Ni2HgTe3 (space group C2/m, no. 12); ML-r²SCAN; shear modulus μ 16.0 GPa
Ti8N7 (space group Fmmm, no. 69); ML-GGA-PBEsol; compression modulus 264 GPa
a-Tm0.9Zr0.1O1.55/GaN; ML-r2SCAN with hybrid band edges (remark: a learned potential made the glass; this method failed a lab check; 4f levels left out); electron tunneling barrier 1.44 eV
TaPt3 on top of SiGe(001); ML-r²SCAN; γ_int 0.37 J/m^2
Mg2RuSi2 (space group C2/m, no. 12); ML-r2SCAN+rVV10; predicted band gap 0.00 eV
YGe3N5 (space group P21, no. 4), migration of the Ge vacancy, ion charge: 3, path: the easiest; ML-HSE06 on a learned potential's paths; E_m 1.67 eV
Ag3Cu3P2S8 (space group P1, no. 1), Ca_Ag; ML-r2SCAN with HSE06 band edges (remark: further charges may be stable); (0/+) thermodynamic transition level above the valence band edge 2.05 eV
melt-quenched amorphous Ti0.73Si0.14Nb0.13O2.065; ML-r2SCAN+rVV10 (remark: a learned potential made the glass); mass density ρ_m 3.76 g/cm3
AgCu2PO4 (space group P4/n, no. 85); ML-HSE; static dielectric constant κ 8.6
Ca4As2O(001)/GaAs(100), lattice match 4; ML-r2SCAN+rVV10 with HSE06 band edges; VBO (film − the substrate) -0.53 eV
FeLa(GaO3)2 (space group R-3, no. 148), neutral V_O, O-rich; ML-r²SCAN; formation energy 4.58 eV
Ca3Ti2O7(110)/MoSe2(0001); ML-r2SCAN+rVV10 with HSE06 band edges; VBO (film − the substrate) -1.63 eV
Mg3NbIn2Ag4 (space group I4mm, no. 107); ML-r²SCAN (remark: without LO-TO splitting); highest optical phonon frequency at Γ 253 cm⁻¹
MnFe3Nb8O24 (space group P1, no. 1); ML-r2SCAN+U (remark: without LO-TO splitting); highest optical phonon frequency at Γ 869 cm⁻¹
K0.5Ag0.5Ta0.5Nb0.5O3–SrSnO3 heterointerface, strained to CaHfO3 (001); an ML model of a dielectric-dependent hybrid+SOC (remark: this method failed a lab check); CBO (second layer − the first layer) 0.50 eV
TlAuS (space group Cmce, no. 64), neutral V_Tl, Tl-rich; ML-r²SCAN; formation energy 1.39 eV
Mg(10-10)/Bi2Te3 monolayer junction; ML-r2SCAN+rVV10; work of adhesion W_adh for rigid separation 0.75 J/m^2
Fm-3m Cu(111) on Pnnm CaCl2(010); ML-r2SCAN+rVV10 (remark: this method failed a lab check); work of separation (WoS) 0.48 J/m^2
Mg8SiSnGe2 (space group I-4m2); ML-GGA-PBEsol; resistivity ρ at 300 K 42.0 μΩ-cm
crystalline Ta3MoC4 on top of a-HfO2; ML-r²SCAN (remark: a learned potential made the glass); work of adhesion W_ad for rigid separation 1.84 J/m^2
cubic TaN(100)/Bi2O2S(021) interface; ML-r2SCAN+rVV10 with HSE06 band edges (remark: this method failed a lab check); Schottky barrier height for electrons -0.66 eV
SeO3 (selenium(VI) oxide) (space group P21/c, no. 14), (22-1) surface plane, from the bulk band edges; ML-HSE; VBM depth below vacuum 10.60 eV
SrCaO2 (space group I41/amd, no. 141), Gd_Ca; ML-HSE (remark: further charges may be stable; 4f levels left out); (0/+) thermodynamic transition level above the valence band edge 5.08 eV
Hg2ZnTeSe2 (110) surface (space group Cmc21, no. 36); ML-r2SCAN+rVV10; VBM depth below vacuum 5.50 eV
C9H7NS (space group P-1, no. 2); ML-r2SCAN+rVV10; compression modulus 12.0 GPa
ZrCoIr2B (space group P4/mmm, no. 123), Ir_i migration, path: the easiest; ML-r2SCAN on a learned potential's paths; E_m 1.25 eV
Pb3SbBr3 (space group P21/m, no. 11); ML-r2SCAN+rVV10; conduction-band effective mass 0.248 m_e
MgS–In0.1875Ga0.8125As0.625P0.375 heterointerface, strained to InP (001); ML-HSE06+SOC (remark: this method failed a lab check); CBO (second layer − the first layer) -0.88 eV
Sr6Sc4SiO14 (space group Imma, no. 74); ML-r²SCAN; conduction-band effective mass 0.80 m_e
CaGaTaO5 (space group C2/c, no. 15), N_O; ML-DD-RSH-CAM (remark: further charges may be stable); (-/0) thermodynamic transition level above the valence band edge 3.17 eV
2L-PdSO3; ML-r2SCAN+rVV10 (remark: this method failed a lab check); reversible work of separation per unit interface area 0.309 J/m^2
Ir (iridium) (space group Fm-3m, no. 225), isolated Ni solute atom; ML-r²SCAN; solution energy E_sol (elemental solute reference) 0.22 eV